## NiPt2Se4 in Fd-3m
ML-r²SCAN results
unscreened Drude ħω_p: 1.74 eV

## Ca3Au3In in Cmcm
ML-r²SCAN results
unscreened Drude ħω_p: 3.58 eV